Machine-learning estimates, not calculations

* RuSb2 (101)/Y2Ge2O7 (001): ML-r2SCAN+rVV10 interfacial work of separation 0.88 J/m2
* TaN (10-10) (P-62m)/GaF3 (01-12): ML-r2SCAN+rVV10 (remark: this method failed a lab check: work of separation) interfacial work of separation 2.2 J/m2